ML-r2SCAN+rVV10 predicts that P63/mmc RhTe(10-10) on F-43m AlP(110) (remark: this method failed a lab check) has a work of separation W_sep of 0.90 J/m².

ML-r2SCAN+rVV10 gives cubic SrCl₂(111) on a cubic PbS(100) substrate, coincidence cell 2 (remark: this method failed a lab check) a work of separation W_sep of 0.26 J/m².

ML-r2SCAN+rVV10 gives tetragonal Sr₂TiO₄(001) on a β-TeO₃(0001) substrate (remark: this method failed a lab check) a work of separation W_sep of 1.71 J/m².

ML-r2SCAN+rVV10 predicts that P4/nmm SnO(001) on I4/mcm AgAuF4(100) (remark: this method failed a lab check) has a work of separation W_sep of 1.52 J/m².